Compound  Space group  Functional  Result
trigonal NiGa2S4  P-3m1  ML-r2SCAN+rVV10  elastic constant (C33) 59 GPa
triclinic Fr5K2Mn4Cl15  P-1  ML-r2SCAN+U+rVV10  predicted band gap with spin-orbit coupling 4.29 eV
tetragonal CdTiMoO6  P42nm  ML-r2SCAN+U  distance to the next conduction band of its spin 0.05 eV
orthorhombic CeAl4Te5  Immm  ML-r2SCAN+rVV10  reflectance (450 nm) 32.6 %